C$_3$Ge$_3$La$_2$O$_{21}$Y$_4$ (P2$_1$, No. 4); ML-r2SCAN, quasi-harmonic to first order; direction-averaged linear expansion coefficient α$_L$(300 K) computed with the r2SCAN functional 6.4 ppm/K
Al$_5$Ge$_3$O$_{30}$Pt$_2$Ta$_5$ (Fmm2, No. 42); ML-r2SCAN, quasi-harmonic to first order; direction-averaged linear expansion coefficient α$_L$(300 K) computed with the r2SCAN functional 3.9 ppm/K
Al$_6$Mn$_6$Zr (Immm, No. 71); ML-r2SCAN meta-GGA; direction-averaged coefficient of linear thermal expansion (CLTE) at 300 K 12.8 ppm/K
La2Dy4Si6O21 (C2/m); ML-r2SCAN, quasi-harmonic to first order; direction-averaged linear expansion coefficient α$_L$(300 K) computed with the r2SCAN functional 3.6 ppm/K
Mg$_2$SSe$_2$Si (Cmc2$_1$, No. 36); ML-r2SCAN, quasi-harmonic to first order; direction-averaged linear expansion coefficient α$_L$(300 K) computed with the r2SCAN functional 6.4 ppm/K
CaCu$_3$Ge$_2$ (C2/m, No. 12); ML-r2SCAN meta-GGA; direction-averaged coefficient of linear thermal expansion (CLTE) at 300 K 16.7 ppm/K
AgCu$_4$Zn (F$\bar{4}$3m, No. 216); ML-r2SCAN, quasi-harmonic to first order; direction-averaged linear expansion coefficient α$_L$(300 K) computed with the r2SCAN functional 18.2 ppm/K
Ga$_2$LaNi$_9$ (F$\bar{4}$3m, No. 216); ML-r2SCAN, quasi-harmonic to first order; direction-averaged linear expansion coefficient α$_L$(300 K) computed with the r2SCAN functional 13.0 ppm/K
Ga$_3$La$_2$Zn$_6$ (P$\bar{6}$2m, No. 189); ML-r2SCAN meta-GGA; direction-averaged coefficient of linear thermal expansion (CLTE) at 300 K 16.8 ppm/K
Li$_8$O$_{24}$TaV$_7$ (R3, No. 146); ML-r2SCAN meta-GGA; direction-averaged coefficient of linear thermal expansion (CLTE) at 300 K 15.1 ppm/K
Ge$_2$O$_5$Sr (Cmce, No. 64); ML-r2SCAN meta-GGA; direction-averaged coefficient of linear thermal expansion (CLTE) at 300 K 10.1 ppm/K
C$_{15}$H$_{15}$N$_3$S (P$\bar{1}$, No. 2); ML-r2SCAN, quasi-harmonic to first order; direction-averaged linear expansion coefficient α$_L$(300 K) computed with the r2SCAN functional 22.9 ppm/K
Ge$_{11}$O$_3$ (Immm, No. 71); ML-r2SCAN, quasi-harmonic to first order; direction-averaged linear expansion coefficient α$_L$(300 K) computed with the r2SCAN functional 7.0 ppm/K
HfN$_6$Zr$_4$ (Cmcm, No. 63); ML-r2SCAN, quasi-harmonic to first order; direction-averaged linear expansion coefficient α$_L$(300 K) computed with the r2SCAN functional 6.9 ppm/K
GeNTi$_3$ (Pm$\bar{3}$m, No. 221); ML-r2SCAN meta-GGA; direction-averaged coefficient of linear thermal expansion (CLTE) at 300 K 7.9 ppm/K
PbTi(BO3)2 (R-3); ML-r2SCAN meta-GGA; direction-averaged coefficient of linear thermal expansion (CLTE) at 300 K 6.5 ppm/K
Ca$_2$O$_4$Sn (Fd$\bar{3}$m, No. 227); ML-r2SCAN, quasi-harmonic to first order; direction-averaged linear expansion coefficient α$_L$(300 K) computed with the r2SCAN functional 6.9 ppm/K
N$_2$P$_2$Te$_3$ (P$\bar{4}$3m, No. 215); ML-r2SCAN+rVV10; direction-averaged coefficient of linear thermal expansion (CLTE) at 300 K 14.3 ppm/K
(NH4)2SO3·H2O (P21/c); ML-r2SCAN, quasi-harmonic to first order; direction-averaged linear expansion coefficient α$_L$(300 K) computed with the r2SCAN functional 22.5 ppm/K
Np2NiIr3 (R-3m); ML-r2SCAN, quasi-harmonic to first order; direction-averaged linear expansion coefficient α$_L$(300 K) computed with the r2SCAN functional 9.1 ppm/K
La$_3$Mn$_{11}$Si$_4$Zr (Cmmm, No. 65); ML-r2SCAN meta-GGA; direction-averaged coefficient of linear thermal expansion (CLTE) at 300 K 12.8 ppm/K
HSSc (P2$_1$3, No. 198); ML-r2SCAN, quasi-harmonic to first order; direction-averaged linear expansion coefficient α$_L$(300 K) computed with the r2SCAN functional 11.0 ppm/K
NiTe (P1); ML-r2SCAN meta-GGA; direction-averaged coefficient of linear thermal expansion (CLTE) at 300 K 14.2 ppm/K
SrEuF4 (P21/m); ML-r2SCAN, quasi-harmonic to first order; direction-averaged linear expansion coefficient α$_L$(300 K) computed with the r2SCAN functional 21.2 ppm/K
HfO$_6$SnTi (P4$_2$nm, No. 102); ML-r2SCAN, quasi-harmonic to first order; direction-averaged linear expansion coefficient α$_L$(300 K) computed with the r2SCAN functional 4.6 ppm/K
Au4RhGa2 (R3m); ML-r2SCAN, quasi-harmonic to first order; direction-averaged linear expansion coefficient α$_L$(300 K) computed with the r2SCAN functional 16.0 ppm/K
As$_2$SSe$_2$ (Pnma, No. 62); ML-r2SCAN, quasi-harmonic to first order; direction-averaged linear expansion coefficient α$_L$(300 K) computed with the r2SCAN functional 21.7 ppm/K
CdPt$_7$ (Fm$\bar{3}$m, No. 225); ML-r2SCAN, quasi-harmonic to first order; direction-averaged linear expansion coefficient α$_L$(300 K) computed with the r2SCAN functional 10.4 ppm/K
Ga2Te3 (Cc); ML-r2SCAN meta-GGA; direction-averaged coefficient of linear thermal expansion (CLTE) at 300 K 10.6 ppm/K
B$_3$NiTi$_2$ (R$\bar{3}$m, No. 166); ML-r2SCAN, quasi-harmonic to first order; direction-averaged linear expansion coefficient α$_L$(300 K) computed with the r2SCAN functional 7.0 ppm/K
La$_2$O$_5$Pd$_2$ (P4$_2$/m, No. 84); ML-r2SCAN meta-GGA; direction-averaged coefficient of linear thermal expansion (CLTE) at 300 K 8.4 ppm/K
Ga$_2$Li$_3$Sn$_4$ (P6$_3$/mmc, No. 194); ML-r2SCAN, quasi-harmonic to first order; direction-averaged linear expansion coefficient α$_L$(300 K) computed with the r2SCAN functional 18.1 ppm/K